Calculated results with some random noise added

## beta-Ga2O3 (C2/m), Ca at a Ga site beside Al on the Ga site
approximate HSE06 results
energy of the 0/-1 transition below the conduction band bottom: 3.76 eV

## zircon-type HfSiO4, Y on Hf's site next to Y on Hf's site
approximate HSE06 results
CBM-referenced depth of ε(0/-1): 6.7 eV

## alpha-quartz SiO2, complex of an As_Si substitution and a vacancy on the O site
approximate HSE06 results
remark: the host may rearrange around As_Si–v_O(+2); As_Si–v_O(+2) may not be converged; the host may rearrange around As_Si–v_O(+1)
transition level below conduction band (+2/+1): 7.11 eV

## 4H-SiC (P6$_{3}$mc, no. 186), substitutional scandium on the silicon site next to substitutional vanadium on the silicon site
approximate DFT-HSE06 results
E$_{c}$ − ε(0/-1): 1.41 eV